Machine-learned estimates follow: all values approximate what the named method would give, and none is a calculation or measurement. Some random noise has been added.

The predicted relaxed work of separation (impurity left on the energetically preferred surface) for the Ca(111)/Ti-ended 211 MAX-type Ti2AlC(0001) interface after the addition of S at 4.1 atoms per nm² (remark: not checked against measurements), using ML-estimated r2SCAN, is about 2.0 J/m2.
Property: complex binding energy (sum of the two neutral formation energies minus that of the neutral pair); system: one Hf atom in an interstitial position and interstitial S in adjacent positions in the zinc-blende ZnSe lattice; ML-estimated HSE06 value: 3.38 eV.
When Re substituting for Si adjacent to Cr on the Si sublattice in SiGe, ordered as zinc blende (the real alloy is random) is treated with ML-estimated HSE06, the neutral-pair binding energy (positive when the pair is more stable than its separate neutral parts) is 0.6 eV.
Question: For the 1NN complex of the Ta_i defect with one Al atom in an interstitial position in germanium, what is the pair binding energy (neutral charge states, negative if unbound) in ML-estimated HSE06? Answer: about 1.25 eV.
If ML-estimated HSE06 is used for the 1NN complex of substitutional Be on the Ti site with Zn occupying one Sr site in tetragonal SrTiO3, the resulting binding energy (separated minus paired, all defects neutral) is about 1.1 eV.
The ML-estimated r2SCAN functional places the interfacial dopant segregation energy for Mg on a host lattice site at the interface between Zr3Au and Si(110) (remark: an idealized interface) at -3.1 eV.
Going by ML-estimated HSE06, the neutral-interstitial binding energy for the N interstitial held at a monovacancy with four Al substituted in its first shell in silicon should be about 4.8 eV.
When a pair of adjacent defects in germanium comprising the W_i defect and vanadium on the Ge sublattice is treated with ML-estimated HSE06, the pair dissociation energy (energy needed to split the neutral pair into isolated neutral defects) is 2.21 eV.
We consider the TiN(001)/Zr-ended orthorhombic perovskite-type SrZrO3(010) stack with a sheet density of 1.3e15 S atoms per cm² between the layers (remark: this method failed a lab check: a work of adhesion's change between two substrates), for which the ML-estimated r2SCAN+rVV10 interfacial work of separation (both surfaces relaxed, impurity retained by the one that binds it more strongly) is 0.7 J/m².
If ML-estimated HSE06 is used for the nearest-neighbour pair of an extra Zn atom on the monolayer and substitutional Bi on the Mo site in monolayer MoSe2, the resulting binding energy (energy released when two neutral defects form a neutral pair) is 2.5 eV.
The entry for the Na_i defect bound to a cluster of four Te substituted next to a vacancy in germanium (remark: all defects neutral) records the ML-estimated HSE06 interstitial trapping energy as about 0.6 eV.
Based on ML-estimated HSE06, the defect-pair binding energy for the nearest-neighbour configuration of W substituting for Si and one Co atom in an interstitial position in silicon (remark: all defects neutral) is estimated at 1.57 eV.
The segregation energy (negative when the best interface site is more stable than a site inside the semiconductor) that ML-estimated r2SCAN assigns to one Sc atom in an interstitial position sitting between the Ag3Sn film and the Si(001) surface (remark: an idealized interface) is -2.13 eV.
